Estimates for ideal, clean interfaces

Crystal  Functional  Remark  Result
film of titanium nitride (001) on strontium molybdate (001)  estimated r2SCAN+rVV10  this method failed a lab check: a work of adhesion's change between two substrates  work of separation (WoS) 0.85 J/m2
I41/amd YPO4(110) on Pmn21 Cu2ZnSiS4(110)  estimated r2SCAN+rVV10  -  work of interfacial separation 0.7 J/m2
yttrium diboride (10-11) (P6/mmm) on Cs2P3 (001) (Fmmm)  estimated r2SCAN+rVV10  this method failed a lab check: work of separation  work of interfacial separation 0.38 J/m2
hafnium ditelluride (0001) (P-3m1) on titanium diboride (0001) (P6/mmm)  estimated r2SCAN+rVV10  -  work of interfacial separation 1.98 J/m2
TiN(001) on SrO-ended SrTiO3(001) (cubic perovskite structure)  estimated r2SCAN+rVV10  this method failed a lab check: a work of adhesion's change between two substrates  work of separation (WoS) 0.79 J/m2
zirconium tritelluride (001) (P21/m) on cobalt monoboride (210) (Pnma)  estimated r2SCAN+rVV10  -  work of interfacial separation 1.04 J/m2
tantalum disulfide (0001) (P63/mmc) on SrTiN2 (001) (P4/nmm)  estimated r2SCAN+rVV10  this method failed a lab check: work of separation  work of interfacial separation 1.09 J/m2
cobalt distannide (110) (I4/mcm) on ytterbium (110) (Fm-3m)  estimated r2SCAN+rVV10  -  work of interfacial separation 2.47 J/m2
film of rhenium (0001) on iridium monosilicide (011)  estimated r2SCAN+rVV10  this method has passed no lab check, and failed one on pairs that react  work of separation (WoS) 3.95 J/m2
Amm2 BaTiO3(010) on R-3c AlF3(10-14)  estimated r2SCAN+rVV10  -  work of interfacial separation 1.45 J/m2
cobalt disilicide (111) (Fm-3m) on rubidium hexachlorotellurate (111) (Fm-3m)  estimated r2SCAN+rVV10  this method failed a lab check: work of separation  work of interfacial separation 0.35 J/m2
film of osmium (0001) on nickel monosilicide (210)  estimated r2SCAN+rVV10  this method has passed no lab check, and failed one on pairs that react  work of separation (WoS) 4.11 J/m2